These calculated values have been blurred a little, so none is exact

[approximate HSE06] α-quartz GeO2, nearest-neighbor pair of a P atom occupying a Ge site and F on the O site (remark: F_O–P_Ge(0) has rearranged away from the named sites): stabilization energy of the pair in F_O(-1) + P_Ge(+1) → F_O–P_Ge(0) = 0.27 eV
[approximate HSE06] diamond cubic Si in Fd-3m, substitutional Ga on the Si sublattice next to Zn on the Si site: energy released by the reaction Ga_Si(-1) + Zn_Si(0) → Ga_Si–Zn_Si(-1) = 0.9 eV